# Output of a DFT surrogate for possibly hypothetical materials (not calculations)

Co3Pt5 (space group P4/mmm) by ML-r2SCAN meta-GGA => Fermi-level density of states 0.71 per eV per atom
La2Si2PdO2 (space group C2, no. 5) by ML-r2SCAN meta-GGA => Fermi-level density of states 0.280 per eV per atom
InNi6Cu (space group P-6m2, no. 187) by ML-r2SCAN meta-GGA => Fermi-level density of states 0.88 per eV per atom
TaGa2 (space group C2/m, no. 12) by ML-r2SCAN meta-GGA => Fermi-level density of states 0.278 per eV per atom
MnNi5Al4 (space group P4/mmm, no. 123) by ML-r2SCAN meta-GGA => Fermi-level density of states 0.451 per eV per atom
Zr3V4Ru3C2 (space group P3m1) by ML-r2SCAN meta-GGA => Fermi-level density of states 0.564 per eV per atom
HfTa8CoC7 (space group Pmm2) by ML-r2SCAN meta-GGA => Fermi-level density of states 0.277 per eV per atom
In10STe6 (space group P-31m, no. 162) by ML-r2SCAN meta-GGA => Fermi-level density of states 0.263 per eV per atom